Crystal & Symmetry & Functional & Bulk modulus [GPa] \\
\hline
K4TlI3 & Im-3m & ML-r2SCAN meta-GGA & 12.7 \\
ScRh$_2$ & P6/mmm & ML-DFT (PBEsol) & 184 \\
Ra2(C2HO4)2(C2O4)·2H2O & P21/c & ML-r2SCAN+rVV10 & 38.1 \\
AuInGa & R-3m & ML-r2SCAN meta-GGA & 78 \\
AgGaGe$_2$Se$_6$ & Cc & ML-r2SCAN+rVV10 & 26.5 \\
BaYSi$_2$Os$_2$ & P3m1 & ML-r2SCAN meta-GGA & 86 \\
Y3WO7 & C2221 & ML-r2SCAN meta-GGA & 154 \\
NiGa$_8$ & I4/mmm & ML-r2SCAN meta-GGA & 75 \\
Mg4GeSe3 & I4/mmm & ML-r2SCAN+rVV10 & 63 \\
SrScAu2Ga & P4/mmm & ML-r2SCAN meta-GGA & 73 \\
LiSc$_2$MgZn$_2$Mn$_4$Al$_{14}$ & P4mm & ML-r2SCAN meta-GGA & 84 \\
Sr$_2$Ir$_5$Si$_4$ & Fmmm & ML-r2SCAN meta-GGA & 154 \\
Zr$_2$WRe$_3$ & R-3 & ML-r2SCAN meta-GGA & 260 \\
Pd$_5$Zn & Cmmm & ML-r2SCAN meta-GGA & 177 \\
Na4Y6Hf2Ag9Pd3 & Amm2 & ML-r2SCAN meta-GGA & 53 \\
Zr6Si7Po2Os3Ru9 & P1 & ML-r2SCAN meta-GGA & 192 \\
Rb$_7$Y$_4$Ag$_{15}$Se$_3$S$_{21}$ & C2 & ML-r2SCAN+rVV10 & 42.5 \\
ZrPt$_6$In & Immm & ML-r2SCAN meta-GGA & 224 \\
HfTaIrNiSi2 & R3m & ML-r2SCAN meta-GGA & 200 \\
Zn$_3$Cu$_5$Sn$_{20}$Pd$_2$ & Pmmn & ML-r2SCAN meta-GGA & 67 \\
Ba$_5$(AsO$_4$)$_3$F & P6$_3$/m & ML-r2SCAN meta-GGA & 63 \\
TiFe4Si3 & Im-3m & ML-r2SCAN meta-GGA & 270 \\
YPu$_2$Ag$_3$Bi$_6$ & Imm2 & ML-r2SCAN meta-GGA & 58 \\
Cu$_7$MgCr$_8$O$_{32}$ & P-1 & ML-r2SCAN+U & 64 \\
LiBaNbTe4 & I-4 & ML-r2SCAN+rVV10 & 21.2 \\
BaTiAl$_{10}$C$_9$ & P2$_1$/m & ML-r2SCAN meta-GGA & 150 \\
Li9Ca3NbP6O25 & P212121 & ML-r2SCAN meta-GGA & 71 \\
SnCCl$_8$ & P2$_1$3 & ML-r2SCAN+rVV10 & 8.9 \\
ThTi$_2$O$_6$ & Cmcm & ML-r2SCAN meta-GGA & 185 \\
La$_2$Ag$_{14}$Sn$_{12}$AsPd$_8$ & P4/mmm & ML-r2SCAN meta-GGA & 97 \\
Zn8RhZr31N40 & P4/m & ML-r2SCAN meta-GGA & 233 \\
Y2Ru3Zn & P4/mmm & ML-r2SCAN meta-GGA & 136 \\